| crystal | symmetry | functional | predicted band gap [eV] |
|---|---|---|---|
| CsBa3Mg4ScTc2 | P4/mmm | ML-r²SCAN | 0.00 |
| monoclinic SrPbF4 | No. 15 | ML-r²SCAN | 5.11 |